## Mg3Zn7Ga2 intermetallic in No. 166
ML-r2SCAN results
incompressibility K: 69 GPa

## SrCo2SiC in No. 63
ML-r2SCAN results
incompressibility K: 121 GPa

## Sr3Al2Sb4 in C2/c
ML-r2SCAN+rVV10 results
incompressibility K: 38 GPa

## La17W3S34 in P1
ML-r2SCAN+U results
incompressibility K: 61 GPa

## La2PtSnO6 in P21/c
ML-r2SCAN results
incompressibility K: 156 GPa

## niobium nickel silicide NbNiSi in No. 189
ML-r2SCAN results
incompressibility K: 218 GPa

## copper neptunium sulfide CuNpS2 in No. 14
ML-r2SCAN results
incompressibility K: 76 GPa

## Co2Ir in Pnma
ML-r2SCAN results
incompressibility K: 235 GPa

## FeIrPd2 intermetallic in No. 225
ML-r2SCAN results
incompressibility K: 219 GPa

## Nb6ZnIr intermetallic in No. 200
ML-r2SCAN results
incompressibility K: 203 GPa

## Li3Y3ZrSe8 in R-3m
ML-r2SCAN+rVV10 results
incompressibility K: 41 GPa

## NiPdSn intermetallic in No. 11
ML-r2SCAN results
incompressibility K: 145 GPa

## bismuth sulfide Bi5S7 in No. 12
ML-r2SCAN results
incompressibility K: 43 GPa

## Sc6Ga3Pd3Pt5Au3 in No. 14
ML-r2SCAN results
incompressibility K: 141 GPa

## Cs3Ta16P6Pd2Rh6 in P2/m
ML-r2SCAN results
incompressibility K: 71 GPa

## K3LiP2O6F2 in P-3m1
ML-r2SCAN results
incompressibility K: 35 GPa

## titanium gallium germanide TiGaGe in No. 63
ML-r2SCAN results
incompressibility K: 115 GPa

## Sr3Ag2 intermetallic in No. 139
ML-r2SCAN+rVV10 results
incompressibility K: 24 GPa

## Hf3NO2 in No. 164
ML-r2SCAN results
incompressibility K: 229 GPa

## Mg6Si2NF in No. 225
ML-r2SCAN results
incompressibility K: 78 GPa

## RePb4 in Pbca
ML-r2SCAN results
incompressibility K: 43 GPa

## Ca2In5Ga intermetallic in No. 139
ML-r2SCAN results
incompressibility K: 44 GPa

## titanium hafnium nitride Ti2Hf2N3 in No. 12
ML-r2SCAN results
incompressibility K: 229 GPa

## Hf2Al12Zn11Ag intermetallic in No. 112
ML-r2SCAN results
incompressibility K: 97 GPa